Task: estimate the ML-r2SCAN+rVV10 result for BaGeTe3 (space group P-6m2).
Answer: Debye temperature θD 119 K

Q: What does ML-r2SCAN give for BaNiRhPb2 (space group C2)?
A: The C44 is 22.4 GPa.

Q: What does ML-r2SCAN give for rhombohedral Na₃Rh₃GeO₈ (space group R3̄m, #166)?
A: The total integrated IR intensity is 6796 km/mol.

Q: What does ML-r2SCAN+rVV10 give for triclinic FeIn₂PoSe₃ (space group P1, #1)?
A: The lower limit of lattice thermal conductivity is 0.357 W/m-K.

Task: estimate the ML-r2SCAN result for FePtZn2 (space group I4/mmm).
Answer: plasma frequency along the direction where it is lowest 4.71 eV

Task: estimate the ML-r2SCAN+rVV10 result for trigonal NaSrYBr₆ (space group P3̄1c, #163).
Answer: zero-point energy correction 20.0 meV/atom

Task: estimate the ML-r2SCAN+rVV10 result for Mg(101̄1) on ilmenite-type CaSnO₃(101̄4).
Answer: interface dipole Δ 0.36 eV

Task: estimate the ML-r2SCAN+U result for ZnMg4O5 (space group Immm).
Answer: phonon free energy at 600 K -23 meV/atom

Q: What does ML-HSE06 with spin–orbit coupling give for a Ga₀.₈₇₅In₀.₁₂₅As/Al₀.₅₆₂₅Ga₀.₄₃₇₅As₀.₂₅Sb₀.₇₅ heterostructure on a (110) InP substrate?
A: The predicted bandgap of Al₀.₅₆₂₅Ga₀.₄₃₇₅As₀.₂₅Sb₀.₇₅ is 1.07 eV.

Q: What does ML-r2SCAN+rVV10 give for K3Ga2Ir3S9 (space group Cm)?
A: The mh* (∥ c) is 1.68 m0.

Q: What does ML-r2SCAN give for tetragonal SmOF(101) surface (space group P4/nmm, #129)?
A: The mean tensile surface stress (τ11 + τ22)/2 is 1.91 N/m.

Q: What does ML-r2SCAN give for cubic Co₃MgTe₄ (space group P4̄3m, #215) (at 300 K)?
A: The wave-like tunneling share of κL in percent is 0.9.

Task: estimate the ML-r2SCAN+rVV10 result for orthorhombic Cs₂PtSe₂ (space group Cmc2₁, #36).
Answer: mass per unit volume 6.33 g/cm³

Q: What does ML-r2SCAN give for a neutral O monovacancy in triclinic C₁₁H₁₂O₅ (space group P1̄, #2) (O-rich)?
A: The defect formation energy (no ionic relaxation) is 5.4 eV.

Task: estimate the ML-r2SCAN+rVV10 result for hexagonal Nb₃AlN₉ (space group P6/mmm, #191).
Answer: lowest bulk plasmon energy 3.6 eV

Task: estimate the ML-r2SCAN+rVV10 result for tetragonal ordered Cs₀.₅K₀.₅Br (space group P4/mmm, #123).
Answer: density of states effective mass for electrons 0.36 m0

Q: What does ML-r2SCAN+rVV10 give for hexagonal VF₅ (space group P6₃/mmc, #194)?
A: The predicted V(dE_g/dV) is 0.22 eV.

Task: estimate the ML-r2SCAN result for triclinic Mg₂In₃Ni₉Pt₃ (space group P1, #1).
Answer: interband part of Im ε(ω) at a photon energy of 1.25 eV 34.5

Q: What does ML-r2SCAN give for orthorhombic ZnGaAl₁₄ (space group Amm2, #38)?
A: The longitudinal sound velocity is 6.29 km/s.

Task: estimate the ML-r2SCAN+rVV10 result for orthorhombic Cs₇Hg₅Cl₁₄ (space group Pna2₁, #33).
Answer: E_coh 2.71 eV per atom

Q: What does ML-r2SCAN shifted to the HSE06 gap give for monoclinic Ba₃ZnIrO₆ (space group C2/c, #15)?
A: The direct-transition absorption onset at α = 10 × 10⁴ cm⁻¹ is 1.71 eV.

Q: What does ML-r2SCAN+U give for monoclinic CoWO₃(BO₃) (space group C2/m, #12)?
A: The mass per unit volume is 6.15 g/cm³.

Q: What does ML-r2SCAN give for tetragonal BaNi₂ (space group I4/m, #87)?
A: The interband part of Im ε(ω) at a photon energy of 0.5 eV is 44.7.

Task: estimate the ML-r2SCAN result for tetragonal Mg₂HgZn₂Se₅ (space group I4̄m2, #119).
Answer: E(VB) − E(VB−1) 0.000 eV